A fitted model's guesses for known or invented materials (not calculations).

amorphous Al63Mg14Si14La9 oxide; an ML model of a learned potential; density 3.2 g cm⁻³
1L-α-In₂Se₃ (tetrahedral In down) in contact with Cd(101̄0); ML-r2SCAN+rVV10 with HSE06 band edges (remark: this method failed a lab check); n-type Schottky barrier 0.2 eV
potassium uranium molybdenum oxide (K₂UMoO₆) (No. 139); ML-r2SCAN0; estimated VBM–CBM gap 2.4 eV
P63/mmc Pt2B(0001) on R-3m Ba3As2O8(0001); ML-r2SCAN+rVV10 with HSE06 band edges (remark: this method failed a lab check); n-type Schottky barrier 3.5 eV
a-Sc₀.₇Si₀.₃O₁.₆₅/4H-SiC interface; ML-r2SCAN with hybrid band edges (remark: a learned potential made the glass; this method failed a lab check); conduction band lineup (Sc₀.₇Si₀.₃O₁.₆₅ measured from 4H-SiC) 1.3 eV
a-Ho₀.₈Ta₀.₂O₁.₇/SiGe interface; ML-r2SCAN with hybrid band edges (remark: a learned potential made the glass; this method failed a lab check; 4f levels left out); conduction band lineup (Ho₀.₈Ta₀.₂O₁.₇ measured from SiGe) 2.0 eV
Ti2Ni3Bi3 (P4/mmm); ML-r2SCAN+rVV10; bulk modulus B0 55 GPa
La3InAl (Cmcm), (110) surface; ML-r²SCAN; E_vac − EF 2.8 eV
ordered Ba₀.₅Ca₀.₅O(101) surface (No. 141), from the bulk band edges; ML-r²SCAN; ionization potential 3.1 eV
Si–Mg–K–O glass (25.7 at.% Si, 9.8 at.% Mg, 2.3 at.% K and 62.3 at.% O); ML-r2SCAN+rVV10 (remark: a learned potential made the glass); density 2.4 g cm⁻³
Hf in Ni at 550 K; ML-r²SCAN; Gibbs free energy of grain boundary segregation -0.9 eV
amorphous SiO2/HfO2 with an oxide layer of 75% Ag and 25% Ta; ML-r²SCAN (remark: a learned potential made the glass; this method failed a lab check; the HfO2 is largely crystalline); ΔVth -0.86 V
HfO₂(010) (Pbca) grown on hexagonal BaAgP(101̄0); ML-r2SCAN+rVV10 with HSE06 band edges; valence band lineup (HfO₂ measured from BaAgP) -4.6 eV
lanthanum yttrium oxide (La₃YO₆) (No. 148), scandium at the yttrium position, under the most favorable growth conditions for the defect; ML-r2SCAN with HSE06 band edges (remark: further charges may be stable); formation energy with the Fermi level at midgap 0.3 eV
1L-ZrS₂ in contact with TiN(100); ML-r2SCAN+rVV10 with HSE06 band edges (remark: this method failed a lab check); n-type Schottky barrier 0.3 eV
rubidium zinc phosphide (RbZn₄P₃) (No. 166); ML-r²SCAN; estimated VBM–CBM gap 0.6 eV
La4Mg5Si2Sn2Ir2 (F222); ML-r²SCAN; shear elastic modulus 37 GPa
SrTe (P63/mmc), (0001) surface, from the bulk band edges; ML-HSE06; ionization potential 5.1 eV
Cu₂HgGeTe₃S (No. 8), chromium at the copper position, under the most favorable growth conditions for the defect; ML-r2SCAN+rVV10 with HSE06 band edges (remark: further charges may be stable); formation energy with the Fermi level at midgap 1.6 eV
tin niobium oxide (SnNbO₃) (No. 15), neutral vacant oxygen site, μ_O at the O-rich limit; ML-r2SCAN+rVV10; defect formation energy 4.9 eV
a-SiO₂/a-HfO₂ (oxide layer: 75% Zr + 25% Sc); ML-r²SCAN (remark: a learned potential made the glass; this method failed a lab check; the HfO2 is largely crystalline); ΔVth -0.09 V
amorphous Al63B20Si17 oxynitride with 50% N; ML-r²SCAN (remark: a learned potential made the glass); static dielectric constant 8
Co₇PtLa intermetallic (No. 216); ML-r²SCAN; bulk modulus B0 149 GPa
CsAcF4 (P4/mmm); ML-HSE06; high-frequency relative permittivity 2.2
Tl2Na2GeS4 (C2/c); ML-r2SCAN+rVV10; average electron effective mass 0.6 m₀
Al, dilute Si solute; ML-r²SCAN; enthalpy of solution from the pure element 0.7 eV
Na3Sr3InP4 (P63mc); ML-r2SCAN+rVV10; shear elastic modulus 23 GPa
1L-SnS₂ in contact with Ni(100); ML-r2SCAN+rVV10; rigid work of separation 5.7 J/m^2
monolayer WSSe (Se side down) on RhTe2; ML-r2SCAN+rVV10; rigid work of separation 0.3 J/m^2
amorphous Nb37Al36Ti27 oxide; ML-r2SCAN with HSE06's shift (remark: a learned potential made the glass; this method failed a lab check); estimated Tauc-plot optical bandgap 4.2 eV
LaGa₀.₂₅In₀.₇₅O₃/LaScO₃, pseudomorphic on Ba₀.₅Pb₀.₅Sn₀.₅Ti₀.₅O₃(001); an ML model of a dielectric-dependent hybrid with spin–orbit coupling (remark: this method failed a lab check); conduction band lineup (LaScO₃ measured from LaGa₀.₂₅In₀.₇₅O₃) 1.1 eV
Ta (No. 229), dilute Fe solute; ML-r²SCAN; enthalpy of solution from the pure element 0.4 eV